Rough figures, taken from calculations and perturbed at random

With approximate HSE06, we obtain for La replacing Zr complexed with a H interstitial defect in ordered Hf0.5Zr0.5O2 (space group Pc) (ordered alloy structure) (remark: the host may rearrange around La_Zr–H_i(+2)) a transition level ε(2+/+) measured from the VBM of 0.78 eV.

With approximate HSE06, we obtain for Be replacing In complexed with a H interstitial defect in ZB InP an association energy (isolated defects minus complex) for Be_In^{-} + H_i^{+} → (Be_In-H_i)^{0} of 0.85 eV.

Calculations on Be on Al's site next to Be on Al's site in wurtzite AlN (space group P63mc) with approximate HSE06 yield an association energy (isolated defects minus complex) for neutral defects of -0.08 eV.

Calculations on P replacing Si complexed with a Hf monovacancy in zircon-type HfSiO4 with approximate HSE06 (remark: P_Si–v_Hf can rearrange into a lower defect) yield an association energy (isolated defects minus complex) for neutral defects of 6.27 eV.

Calculations on C replacing O complexed with Ta replacing Hf in m-HfO2 with approximate HSE06 yield an association energy (isolated defects minus complex) for C_O^{3+} + Ta_Hf^{+} → (C_O-Ta_Hf)^{4+} of -0.52 eV.

With approximate HSE06, we obtain for S on As's site next to Zn on Ga's site in CuAu-I ordered InGaAs2 (space group P-4m2) (an ordered alloy) an association energy (isolated defects minus complex) for neutral defects of 0.82 eV.

Calculations on Se replacing S complexed with a H interstitial defect in 2H-MoS2 (space group P63/mmc) with approximate HSE06 yield an association energy (isolated defects minus complex) for neutral defects of -0.04 eV.

With approximate HSE06, we obtain for Si on Sc's site next to a vacancy of Sc in cubic Sc2O3 (space group Ia-3) (remark: the host may rearrange around Si_Sc–v_Sc(+3); the host may rearrange around Si_Sc–v_Sc(+2)) a transition level ε(3+/2+) measured from the VBM of 0.23 eV.